Neural-network predictions for materials that may not exist:

When a TiN(100) contact to single-layer GaS is calculated with ML-r²SCAN+rVV10 with HSE06 band edges (remark: this method failed a lab check), the n-SBH is 0.23 eV.
We ran ML-r²SCAN+rVV10 on P8H17Cl4N3O4Sn in Ima2 and found that its effective hole mass is 4.1 m₀.
When HoMg(100) (Pm-3m) on Ca4P2O(001) (I4/mmm) is calculated with ML-r²SCAN+rVV10 (remark: this method failed a lab check), the work of separation is 1.11 J m-2.
When K2Zn2Be2Hf3O11 in Imma is calculated with ML-r2SCAN, the ε_s is 15.9.
We ran ML-r²SCAN with HSE06's shift on non-crystalline S53Ge34Te13 (remark: a learned potential made the glass; this method failed a lab check) and found that its predicted Tauc-plot optical bandgap is 1.47 eV.
When MgZr3GaGeRu2 in I4/mmm is calculated with ML-r2SCAN, the ρ(300 K) is 55 μΩ cm.
We ran ML-r²SCAN+rVV10 on non-crystalline Ge30Se30Te40 (remark: a learned potential made the glass) and found that its elastic modulus is 18.7 GPa.
When Pbcn W2C(101) on Fm-3m MgSe(100) is calculated with ML-r²SCAN+rVV10 with HSE06 band edges (remark: this method failed a lab check), the n-SBH is 0.43 eV.
We ran ML-r²SCAN+rVV10 on NHTe2O4F2 in P21 and found that its conduction-band effective mass is 1.68 m₀.
We ran ML-r²SCAN, with HSE06's ε∞ on SrGdYCrF11 in C2/c and found that its ε_s is 8.4.
We ran ML-HSE06 on Sr15H12CdN4O4 in P-1 and found that its predicted E_g is 2.85 eV.
We ran ML-r2SCAN on Hf4RhCu3 in R-3m and found that its shear modulus G is 43.3 GPa.
When interstitial Co (Co_i) in ErScSeS2 in Pnma is calculated with an ML model of the study of a defect (r²SCAN+rVV10, against HSE06's band edges) (remark: further charges may be stable), the defect formation energy at mid-gap under the most favorable growth conditions is 1.21 eV.
When La2Mg4Zn6Cu2Pd in P4/nmm is calculated with ML-r2SCAN, the E_form is -0.29 eV atom⁻¹.
We ran ML-r²SCAN+D3 on non-crystalline S64As23Ge8Si5 (remark: a learned potential made the glass) and found that its predicted E_g excluding tail states is 2.34 eV.
When a Na(110)/brookite-type TiO2(110) stack is calculated with ML-r²SCAN+rVV10 with HSE06 band edges, the n-SBH is 0.19 eV.